Estimates for ideal, clean interfaces

When fcc copper (100) deposited on orthorhombic aluminum tetraoxycarbide (110) is calculated with ML-estimated r2SCAN+rVV10 (remark: this method failed a lab check: work of separation), the work of separation per unit area is 0.77 J m-2. When Pm-3m CsCl(100) on I-42d AgGaS2(101) is calculated with ML-estimated r2SCAN+rVV10, the work of separation per unit area is 0.65 J m-2. We ran ML-estimated r2SCAN+rVV10 on F-43m YNiBi(100) on P-3m1 HfSe2(0001) and found that its work of separation per unit area is 0.94 J m-2. When CrB-type nickel monoboride (010) deposited on tetragonal gold(I) iodide (001) is calculated with ML-estimated r2SCAN+rVV10 (remark: this method failed a lab check: work of separation), the work of separation per unit area is 0.6 J m-2. When hexagonal zirconium diboride (10-11) deposited on pyrite-type palladium diantimonide (111) is calculated with ML-estimated r2SCAN+rVV10, the work of separation per unit area is 2.59 J m-2. When rhombohedral antimony telluride (0001) deposited on trigonal hafnium disulfide (0001) is calculated with ML-estimated r2SCAN+rVV10, the work of separation per unit area is 0.25 J m-2. When cubic cadmium telluride (110) deposited on stannite Cu2CdSnTe4 (101) is calculated with ML-estimated r2SCAN+rVV10, the work of separation per unit area is 0.5 J m-2. When L10 NbIr (100) deposited on orthorhombic Nb2B3 (010) is calculated with ML-estimated r2SCAN+rVV10, the work of separation per unit area is 4.78 J m-2. When Fd-3m LaRu2(110) on Pm-3m Ni3Ge(100) is calculated with ML-estimated r2SCAN+rVV10, the work of separation per unit area is 4.29 J m-2. We ran ML-estimated r2SCAN+rVV10 on hexagonal ZrNi3 (0001) deposited on tetragonal Ir3Si (101) and found that its work of separation per unit area is 5.21 J m-2. We ran ML-estimated r2SCAN+rVV10 on Pm-3m Fe4N(100) on Im-3m W(111) and found that its work of separation per unit area is 5.64 J m-2. When AuCu3-type TmIn3 (100) deposited on α-Al (100) is calculated with ML-estimated r2SCAN+rVV10, the work of separation per unit area is 1.8 J m-2. We ran ML-estimated r2SCAN+rVV10 on bcc sodium (110) deposited on B1 sodium iodide (110) (remark: this method failed a lab check: work of separation) and found that its work of separation per unit area is 0.23 J m-2. When cubic cobalt aluminide (100) deposited on hexagonal Nb3S4 (10-10) is calculated with ML-estimated r2SCAN+rVV10, the work of separation per unit area is 2.87 J m-2. When β′-TaRu (101) deposited on monoclinic niobium triselenide (10-1) is calculated with ML-estimated r2SCAN+rVV10, the work of separation per unit area is 1.92 J m-2. When cubic scandium fluoride (100) deposited on tetragonal AgLaOS (102) is calculated with ML-estimated r2SCAN+rVV10, the work of separation per unit area is 0.64 J m-2.